orthorhombic YZr2N2 (107) surface (Immm, #71); an ML model of the study of adsorption in HSE06+D4 (starting from r2SCAN's structures); ΔE_ads(CO) at the HSE06-D4 level: -3.80 eV
tetragonal Ta2AlSi3 (001) surface (P4mm, #99); ML-RPBE; RPBE adsorption energy of N: -0.95 eV
trigonal Mn6Be8ZnAg2Ru3 (0001) surface (P-3m1, #164); ML-DFT-r2SCAN; E_ads(C) from r2SCAN: 3.48 eV
tetragonal NiRhGe (111) surface (P4/nmm, #129); ML-RPBE; RPBE adsorption energy of N: 0.41 eV
NiPd6Ge4Te4 (P3m1), (0001) surface; ML-RPBE; RPBE Ead(OH): 1.01 eV
HfGeO (Cmcm), (021) surface; ML-RPBE; RPBE adsorption energy of N: -0.19 eV
monoclinic Zn7SnTaS4N5 (010) surface (P2_1/m, #11); an ML model of the study of adsorption in HSE06 (starting from r2SCAN's structures); HSE06 ΔE_ads(H): -0.32 eV
FeSb (Pnma), (011) surface; ML-DFT-r2SCAN; adsorption energy of NH3 calculated with the r²SCAN functional: -0.84 eV
monoclinic Ti3Au4 (20-1) surface (C2/m, #12); ML-DFT-r2SCAN; E_ads(H) from r2SCAN: -0.49 eV
orthorhombic PdPt7 (221) surface (Cmcm, #63); ML-RPBE; RPBE Ead(OH): 0.78 eV
triclinic Bi3SiS6 (010) surface (P-1, #2); an ML model of the study of adsorption in HSE06+D4 (starting from r2SCAN's structures); hydrogen adsorption energy E_ads at the HSE06-D4 level: 0.49 eV
monoclinic Mn3Sb4PSe16 (100) surface (C2/m, #12); ML-RPBE; RPBE Ead(OH): 0.86 eV